Surrogate-model predictions

## C2/m Ni3Sn4(001) on P-3m1 CaCd2As2(0001)
estimated r2SCAN+rVV10 results
remark: this method failed a lab check: work of separation
work of separation per unit area: 1 J/m²

## rock-salt NdSb(100) grown on cubic CdTe(110)
estimated r2SCAN+rVV10 results
remark: this method failed a lab check: work of separation
work of separation per unit area: 0.55 J/m²

## rock-salt LiI(100) grown on monoclinic Ag2SiS3(001)
estimated r2SCAN+rVV10 results
work of separation per unit area: 0.27 J/m²

## bcc Ta(100) grown on orthorhombic ScAlN2(110) [wurtzite (10-10)]
estimated r2SCAN+rVV10 results
remark: this method failed a lab check: work of separation
work of separation per unit area: 2.6 J/m²

## bcc Nb(110) grown on orthorhombic RbO(013)
estimated r2SCAN+rVV10 results
remark: this method failed a lab check: work of separation
work of separation per unit area: 0.31 J/m²

## B20 PdGa(111) grown on orthorhombic SrGa2Te4(010)
estimated r2SCAN+rVV10 results
remark: this method failed a lab check: work of separation
work of separation per unit area: 1.11 J/m²

## monoclinic Ir4Si5(001) grown on cubic BaZrO3(100)
estimated r2SCAN+rVV10 results
remark: this method failed a lab check: work of separation
work of separation per unit area: 1.96 J/m²

## tetragonal Cr5B3(001) grown on cubic Mo3Ge(100)
estimated r2SCAN+rVV10 results
work of separation per unit area: 5.26 J/m²

## hexagonal Cd(0001) grown on trigonal Hf2N2S(0001)
estimated r2SCAN+rVV10 results
remark: this method failed a lab check: work of separation
work of separation per unit area: 0.67 J/m²

## rhombohedral RbTmO2(10-14) grown on orthorhombic BaPdS2(110)
estimated r2SCAN+rVV10 results
work of separation per unit area: 0.57 J/m²

## L12 VIr3(111) grown on tetragonal TiSb2(101)
estimated r2SCAN+rVV10 results
work of separation per unit area: 3.09 J/m²

## cubic CoGa(110) grown on rhombohedral RbSmSe2(10-11)
estimated r2SCAN+rVV10 results
remark: this method failed a lab check: work of separation
work of separation per unit area: 0.69 J/m²

## La2SiO5(−101)–Ag(001) interface
estimated r2SCAN+rVV10 results
remark: this method failed a lab check: a work of adhesion's change between two substrates
interface separation energy: 0.71 J/m²

## hexagonal Nb3Te4(10-10) grown on monoclinic PbTi3O7(100)
estimated r2SCAN+rVV10 results
remark: this method failed a lab check: work of separation
work of separation per unit area: 1.42 J/m²

## tetragonal AgAlS2(103) grown on rhombohedral BaTiO3(11-20)
estimated r2SCAN+rVV10 results
work of separation per unit area: 1.22 J/m²

## tetragonal Nb5Se4(100) grown on cubic GaAs(110)
estimated r2SCAN+rVV10 results
remark: this method failed a lab check: work of separation
work of separation per unit area: 0.41 J/m²

## Pnma CoB(210) on P4mm PbTiO3(100)
estimated r2SCAN+rVV10 results
remark: this method failed a lab check: work of separation
work of separation per unit area: 1.58 J/m²

## Fd-3m LiGa(100) on P42/nmc ZrO2(100)
estimated r2SCAN+rVV10 results
remark: this method failed a lab check: work of separation
work of separation per unit area: 1.21 J/m²

## tetragonal TiAl3(001) grown on rhombohedral LiPb(10-11)
estimated r2SCAN+rVV10 results
work of separation per unit area: 1.86 J/m²

## Fm-3m ScS(100) on I4/m Nb5Te4(110)
estimated r2SCAN+rVV10 results
work of separation per unit area: 0.68 J/m²

## tetragonal Nb3Si2(100) grown on tetragonal Pd4Se(001)
estimated r2SCAN+rVV10 results
work of separation per unit area: 4.76 J/m²

## cubic NbC(100) grown on tetragonal Mo5Ge3(110)
estimated r2SCAN+rVV10 results
work of separation per unit area: 2.63 J/m²

## CaTiO3(100)–Mg(0001) interface
estimated r2SCAN+rVV10 results
remark: this method failed a lab check: a work of adhesion's change between two substrates
interface separation energy: 0.92 J/m²

## CsCl-type NdHg(111) grown on cubic BP(111)A
estimated r2SCAN+rVV10 results
remark: this method failed a lab check: work of separation
work of separation per unit area: 2.6 J/m²